ML estimates for real and hypothetical materials (not calculations)

formula & symmetry & case & theory & result \\
\hline
YAgSn₂ & P4/nmm, tetragonal & - & ML-PBEsol+SOC & resistivity ρ at 300 K 25.3 μΩ-cm \\
MnCoSi & Pnma, orthorhombic & point defect V(Si)⁰, Si-rich & ML-r2SCAN & defect formation energy 3.24 eV \\
KBOC & R3m, rhombohedral & - & ML-r2SCAN & r2SCAN electronic dielectric constant 2.44 \\
Sc₂GaTe & Cmcm, orthorhombic & (021) face & ML-r²SCAN+rVV10 & γ_surf 0.94 J m⁻² \\